Surrogate-model predictions

Q: What does ML-estimated r2SCAN give for diffusing Zr interstitials in the +4 charge state in ZnSe [F-43m] (zinc-blende)?
A: The migration barrier is 1.8 eV.

Task: estimate the ML-estimated HSE06 result for the Se_O-N_i pair in m-HfO2 (remark: shallow levels aren't counted).
Answer: energy of the +8/+6 transition above the valence band top 0.39 eV

Task: estimate the ML-estimated HSE06 result for a complex of a S atom occupying a N site and interstitial Be in wurtzite GaN.
Answer: binding energy (positive if they attract) (Fermi level at the conduction band's bottom) -0.38 eV

Q: What does ML-HSE06 give for a complex of substitutional Sn on the Al sublattice and an extra, interstitial Fe atom in wurtzite AlN (remark: shallow levels aren't counted)?
A: The thermodynamic charge transition level (+1/0) from the valence band is 4.26 eV.